Estimates for ideal, clean interfaces

estimated r²SCAN+rVV10 gives Pm-3m ScAl3(110) on Fm-3m ScB12(110) a work of separation W<sub>sep</sub> of 3.68 J/m2.
estimated r²SCAN+rVV10 predicts that Pd<sub>3</sub>B(001) on top of Ti<sub>5</sub>Al<sub>2</sub>C<sub>3</sub>(0001) has a work of separation W<sub>sep</sub> of 4.36 J/m2.
estimated r²SCAN+rVV10 gives Mg(0001) on top of TiSi<sub>2</sub>(010) [Fddd] a work of separation W<sub>sep</sub> of 1.69 J/m2.
estimated r²SCAN+rVV10 gives FePt(101) on top of Au(110) a work of separation W<sub>sep</sub> of 2.59 J/m2.
estimated r²SCAN+rVV10 gives V<sub>2</sub>AlC(0001) on top of Zn(0001) a work of separation W<sub>sep</sub> of 3.27 J/m2.
estimated r²SCAN+rVV10 gives VNi<sub>3</sub>(001) on top of K<sub>2</sub>PdCl<sub>6</sub>(111) (remark: this method failed a lab check: work of separation) a work of separation W<sub>sep</sub> of 1.94 J/m2.
estimated r²SCAN+rVV10 predicts that NbSb<sub>2</sub>(10-1) on top of Pt<sub>3</sub>Si(110) has a work of separation W<sub>sep</sub> of 1.91 J/m2.
estimated r²SCAN+rVV10 gives the Y-terminated aluminium diboride-type YB<sub>2</sub>(11−21)/Ta(110) interface (remark: this method has passed no lab check, and failed one on pairs that react) a work of separation W<sub>sep</sub> of 2.32 J/m2.
estimated r²SCAN+rVV10 gives Pbcn Mo2C(010) on Im-3m Cr(110) a work of separation W<sub>sep</sub> of 4.26 J/m2.
estimated r²SCAN+rVV10 gives Nb<sub>5</sub>N<sub>6</sub>(0001) on top of LuS(100) a work of separation W<sub>sep</sub> of 1.37 J/m2.
estimated r²SCAN+rVV10 gives Zr<sub>3</sub>AlN(001) on top of Pt(110) a work of separation W<sub>sep</sub> of 5.5 J/m2.
estimated r²SCAN+rVV10 predicts that TiGe<sub>2</sub>(111) on top of VB<sub>2</sub>(10-11) has a work of separation W<sub>sep</sub> of 2.18 J/m2.
estimated r²SCAN+rVV10 predicts that V<sub>2</sub>GaC(0001) on top of Bi<sub>4</sub>Te<sub>3</sub>(10-14) (remark: this method failed a lab check: work of separation) has a work of separation W<sub>sep</sub> of 2.87 J/m2.
estimated r²SCAN+rVV10 predicts that Fd-3m MgCu2(100) on Pca21 HfO2(110) (remark: this method failed a lab check: work of separation) has a work of separation W<sub>sep</sub> of 2.06 J/m2.
estimated r²SCAN+rVV10 gives the CrB-type NbB(111)/Sn(100) interface (remark: this method has passed no lab check, and failed one on pairs that react) a work of separation W<sub>sep</sub> of 2.38 J/m2.
estimated r²SCAN+rVV10 gives TbMg(110) on top of B<sub>13</sub>C<sub>2</sub>(01-12) a work of separation W<sub>sep</sub> of 3.64 J/m2.
estimated r²SCAN+rVV10 gives Dy(10-10) on top of Co<sub>2</sub>FeAl(110) a work of separation W<sub>sep</sub> of 3.08 J/m2.
estimated r²SCAN+rVV10 gives Fd-3m MgCu2(100) on R3m NiS(02-21) a work of separation W<sub>sep</sub> of 2.12 J/m2.
estimated r²SCAN+rVV10 predicts that I4/mcm W2B(001) on Fm-3m Ag(100) has a work of separation W<sub>sep</sub> of 3.41 J/m2.
estimated r²SCAN+rVV10 gives YPd<sub>3</sub>(110) on top of Ni<sub>3</sub>S<sub>2</sub>(10-11) a work of separation W<sub>sep</sub> of 2.23 J/m2.
estimated r²SCAN+rVV10 predicts that Pd<sub>4</sub>S(001) on top of Fe<sub>2</sub>B(001) has a work of separation W<sub>sep</sub> of 4.4 J/m2.
estimated r²SCAN+rVV10 predicts that NiB(010) on top of PdGa(100) has a work of separation W<sub>sep</sub> of 2.47 J/m2.
estimated r²SCAN+rVV10 gives the Mo-terminated rhombohedral MoB2-type MoB<sub>2</sub>(0001)/Cu(001) interface (remark: this method has passed no lab check, and failed one on pairs that react) a work of separation W<sub>sep</sub> of 4.19 J/m2.
estimated r²SCAN+rVV10 predicts that I41/a CaZnF4(112) on R-3m TlBiS2(0001) has a work of separation W<sub>sep</sub> of 0.27 J/m2.